Surrogate-model predictions

crystal  symmetry  system  theory  result
antiferrodistortive SrTiO3  -  complex of a Na interstitial and a substitutional Fe impurity at the Ti site  surrogate HSE06 hybrid DFT  Eb for neutral defects (energy released on pairing) 2.65 eV
zinc-blende InP  F-43m  As on In's site next to Nb on In's site  ML-estimated HSE06 hybrid DFT  Eb for EF = Ev + Eg/2 (energy released on pairing) 0.16 eV
theta-Al2O3  C2/m  complex of a Na interstitial and a substitutional Ag impurity at the Al site  surrogate HSE06 hybrid DFT  Eb for Ag_Al⁻ + Na_i⁺ → (Ag_Al–Na_i)⁰ (energy released on pairing) 0.97 eV
bixbyite Y2O3  -  complex of a substitutional Sr impurity at the Y site and a substitutional Be impurity at the Y site  ML-HSE06 hybrid DFT  Eb for Be_Y⁺ + Sr_Y⁰ → (Be_Y–Sr_Y)⁺ (energy released on pairing) 1.22 eV
molybdenite (MoS2)  P63/mmc  complex of a Na interstitial and a substitutional Ba impurity at the Mo site  estimated HSE06 hybrid DFT  Eb for neutral defects (energy released on pairing) 1.62 eV
diamond cubic Si  Fd-3m  Pt on Si's site next to interstitial Co  ML-predicted HSE06 hybrid DFT  Eb for Pt_Si⁻ + Co_i⁰ → (Pt_Si–Co_i)⁻ (energy released on pairing) 1.22 eV
zircon (ZrSiO4)  -  complex of a substitutional Cd impurity at the Zr site and a substitutional As impurity at the O site  ML-HSE06 hybrid DFT  Eb for neutral defects (energy released on pairing) 4.59 eV
hafnium oxide HfO2  Pca21  complex of a substitutional Sc impurity at the Hf site and a substitutional P impurity at the Hf site  ML-predicted HSE06 hybrid DFT  Eb for P_Hf⁺ + Sc_Hf⁰ → (P_Hf–Sc_Hf)⁺ (energy released on pairing) 0.39 eV